- film of CoAl(110) on rutile-type IrO₂(101): ML-r2SCAN+rVV10 (remark: this method failed a lab check) work of separation 3.34 J/m²
- film of Os(0001) on orthorhombic perovskite-type CaTiO₃(100): ML-r2SCAN+rVV10 (remark: this method failed a lab check) work of separation 1.32 J/m²
- Rh(111) on VN(001) (rock salt structure): ML-r2SCAN+rVV10 (remark: this method failed a lab check) work of separation 2.73 J/m²
- CuAu(101) on BN(110) (zinc blende structure): ML-r2SCAN+rVV10 (remark: this method failed a lab check) work of separation 0.92 J/m²
- film of Ru(0001) on rock salt-type LiF(001): ML-r2SCAN+rVV10 (remark: this method failed a lab check) work of separation 0.40 J/m²
- film of Pb(001) on rock salt-type NbN(001): ML-r2SCAN+rVV10 (remark: this method failed a lab check) work of separation 0.97 J/m²
- film of Tl(0001) on CrB-type TaB(101): ML-r2SCAN+rVV10 (remark: this method failed a lab check) work of separation 1.71 J/m²
- Bi(0001) on Hf-ended HfB2(0001) (aluminium diboride structure): ML-r2SCAN+rVV10 (remark: this method failed a lab check) work of separation 1.73 J/m²